Learned estimates of DFT results for possibly hypothetical materials (not first-principles results):

| crystal | space group | theory | result |
|---|---|---|---|
| CuHfO₃(001) surface | P4₂/nmc, tetragonal | ML-r2SCAN+U+rVV10 | ionization energy 6.62 eV |
| Sc₃NbN₄ | P2/c, monoclinic | ML-r2SCAN, quasi-harmonic to first order | mean linear thermal expansion at 300 K by r2SCAN 7.3 10⁻⁶/K |